Estimates, from a fitted model

compound | ML-estimated Debye θ [kelvins]
Mn(CuP)2: 340
Mn2.15B1.3Si0.7Ir5: 296
Co3Sb14: 252
Sn3PbSSe5: 177
CdAg2SiS4: 230
Au3SnGa7: 198
Zr7Ta3: 163
Rh17Se15: 308